# Properties predicted by machine learning (not first-principles results)

Si on N's site in BN in P63mc was studied in ML-DD-RSH-CAM (remark: further charges may be stable), where its E(1-/0) - E_VBM equals 3.3 eV.
The Li_Mg defect in Mg2BaSb2 in P-3m1, #164 was studied in ML-HSE06 hybrid DFT (remark: further charges may be stable), where its E(1-/0) - E_VBM equals 0.0 eV.